Calculated results with some random noise added

Formula; Space group; System; Functional; Remark; Result
monoclinic ZrO2; -; pair made of an O vacancy defect and N on the O site; approximate hybrid DFT (HSE06); "the host may rearrange around N_O–v_O(+7); N_O–v_O(+7) may not be converged; N_O–v_O(+6) may not be converged"; (+7/+6) level relative to the valence band maximum 0.55 eV
4H-SiC; P6_3mc; pair made of an O interstitial and a Si-on-C antisite defect; approximate hybrid DFT (HSE06); -; E_bind for (Si_C-O_i)^{0} from Si_C^{0} + O_i^{0} (energy cost of separating the pair) 0.57 eV
monoclinic HfO2; P2_1/c; pair made of Zr on the Hf site and Al on the Hf site; approximate hybrid DFT (HSE06); -; E_bind for Fermi level in the middle of the gap (energy cost of separating the pair) 0.12 eV
bixbyite Sc2O3; -; S_i diffusion, q=+2; approximate DFT (r2SCAN); -; 3D migration barrier 1.27 eV